These calculated values have been blurred a little, so none is exact

Within approximate HSE06, a F–Y defect pair (F_O–Y_Hf) in ferroelectric orthorhombic hafnium oxide is found to have a charge-state transition level (1+/0) under the CBM of 5.64 eV.

Within approximate HSE06, a Li–S defect pair (Li_Zn–S_O) in B4 zinc oxide is found to have a charge-state transition level (1+/1-) under the CBM of 1.81 eV.

A Be–Si defect pair (Be_Ga–Si_As) in zinc-blende gallium arsenide [F-43m, No. 216] was studied in approximate HSE06, where its charge-state transition level (0/1-) under the CBM equals 0.89 eV.

Substitutional Ga on the Ti site (Ga_Ti) in rutile titanium dioxide [P4_2/mnm, No. 136] was studied in approximate HSE06 (remark: sensitive to the host's soft mode), where its charge-state transition level (0/1-) under the CBM equals 2.85 eV.

Within approximate HSE06, an Al–Mo defect pair (Al_In–Mo_In) in c-indium oxide is found to have a charge-state transition level (3+/2+) under the CBM of 1.11 eV.

A C–Mg defect pair (C_Al–Mg_Al) in corundum (alumina) was studied in approximate HSE06 (remark: C_Al–Mg_Al(-5) has rearranged away from the named sites; the host may rearrange around C_Al–Mg_Al(-5); some electrons of C_Al–Mg_Al(-5) may be the host's own; C_Al–Mg_Al(-5) may not be converged; C_Al–Mg_Al(-6) can rearrange into a lower defect; C_Al–Mg_Al(-6) has rearranged away from the named sites; the host may rearrange around C_Al–Mg_Al(-6); some electrons of C_Al–Mg_Al(-6) may be the host's own; C_Al–Mg_Al(-6) may not be converged), where its charge-state transition level (5-/6-) under the CBM equals 0.49 eV.

Within approximate HSE06, Mg on B's site next to a vacancy of N in h-BN [P63/mmc] is found to have a charge-state transition level (0/1-) under the CBM of 0.87 eV.